ML estimates for materials that may not exist (not calculations):

We ran ML-r2SCAN on AgTa2Se4 (C2/m) and found that its C33 is 132 GPa.

When ScMgAuGa (F-43m) is calculated with ML-r2SCAN, the RMS Fermi velocity is 8.9 ×10⁵ m/s.

When Ta-terminated TaN (10−12) (tungsten carbide type) covered by Pt (001) is calculated with ML-r²SCAN+rVV10 (remark: this method failed a lab check), the contact angle is 3 deg.

When Ni2Pt5Cu2 (C2/m) is calculated with ML-r2SCAN, the ρ_calc is 16.5 g cm⁻³.